ML estimates for possibly hypothetical materials

[ML-HSE06 with spin–orbit coupling] In0.6875Al0.3125As0.5P0.5/ZnS0.3125Se0.125Te0.5625 on GaSb(110) (remark: this method failed a lab check): electron barrier from the first layer into the second = 0.40 eV
[ML-r²SCAN with HSE06's shift] melt-quenched amorphous Si0.53Al0.38B0.09O1.77 (remark: a learned potential made the glass; this method failed a lab check): predicted Tauc gap = 6.58 eV